Estimates for ideal, clean interfaces

1. Pm-3n W(100) deposited on I4/mcm Mo5Ge3(110): surrogate r2SCAN+rVV10 work of separation 5.01 J/m²
2. Pnnm CrB4(100) deposited on Fm-3m Pt(110): surrogate r2SCAN+rVV10 work of separation 5 J/m²
3. Os(0001) on ZrN(110) (rock salt structure): surrogate r2SCAN+rVV10 (remark: this method has passed no lab check, and failed one on pairs that react) work of separation 3.81 J/m²
4. P4/nmm BiOBr(001) deposited on P4_32_12 Cu2S(101): surrogate r2SCAN+rVV10 work of separation 0.32 J/m²
5. P63/mmc Ti2AlC(0001) on R-3m RbSmS2(0001): surrogate r2SCAN+rVV10 (remark: this method failed a lab check: work of separation) work of separation 0.36 J/m²
6. I4/mmm TiH2(112) deposited on P6_3/mmc Cr2AlC(10-10): surrogate r2SCAN+rVV10 work of separation 1.75 J/m²
7. I4/mmm Pa(101) on P-3m1 CaZn2P2(10-11): surrogate r2SCAN+rVV10 (remark: this method failed a lab check: work of separation) work of separation 2.16 J/m²
8. Pm-3m Ti3AlN(100) deposited on Pnma BaBr2(001): surrogate r2SCAN+rVV10 (remark: this method failed a lab check: work of separation) work of separation 0.74 J/m²
9. Pm-3m MgAu(100) on Pbcn Mo2C(010): surrogate r2SCAN+rVV10 work of separation 2.93 J/m²
10. P6_3/mcm Sc5Ge3(10-11) deposited on P6_3/mcm Zr5Al3C(10-11): surrogate r2SCAN+rVV10 work of separation 3.26 J/m²
11. Pa-3 PtP2(100) deposited on I4_1/a BaMoO4(001): surrogate r2SCAN+rVV10 work of separation 0.83 J/m²
12. Immm Sr2PdO3(001) deposited on P-3m1 La2O3(01-11): surrogate r2SCAN+rVV10 work of separation 0.99 J/m²
13. I4/mmm VNi3(001) deposited on Fm-3m RbBr(100): surrogate r2SCAN+rVV10 (remark: this method failed a lab check: work of separation) work of separation 0.63 J/m²
14. Fm-3m VN(100) deposited on P2_13 RhSi(100): surrogate r2SCAN+rVV10 work of separation 1.75 J/m²
15. R-3c Ti2O3(01-12) deposited on Fd-3m LaRh2(110): surrogate r2SCAN+rVV10 work of separation 2.21 J/m²
16. Cmcm AgCuS(001) deposited on R-3m RbTmS2(0001): surrogate r2SCAN+rVV10 work of separation 0.62 J/m²
17. P4/mbm Nb3Si2(110) deposited on Pm-3m LaMg(110): surrogate r2SCAN+rVV10 work of separation 3.21 J/m²
18. Fm-3m ZrN(100) on P4/mmm FeNi(001): surrogate r2SCAN+rVV10 work of separation 2.73 J/m²
19. TiAl-terminated Ti3AlN(001)–W(110) interface: surrogate r2SCAN+rVV10 (remark: this method has passed no lab check, and failed one on pairs that react) work of separation 4.19 J/m²
20. I4/mmm Pt2Si(101) deposited on C2/c Bi2Ti4O11(100): surrogate r2SCAN+rVV10 (remark: this method failed a lab check: work of separation) work of separation 0.4 J/m²
21. I4/mmm ZrAl3(001) deposited on Pa-3 MgSe2(100): surrogate r2SCAN+rVV10 (remark: this method failed a lab check: work of separation) work of separation 1.81 J/m²
22. F-43m BeS(100) deposited on R-3c Fe2O3(10-11): surrogate r2SCAN+rVV10 work of separation 1.83 J/m²
23. Ce(111) on O-ended PdCoO2(0001) (delafossite structure): surrogate r2SCAN+rVV10 (remark: this method has passed no lab check, and failed one on pairs that react) work of separation 5.19 J/m²
24. C2/c BiO2(100) deposited on F-43m ZnS(110): surrogate r2SCAN+rVV10 work of separation 0.52 J/m²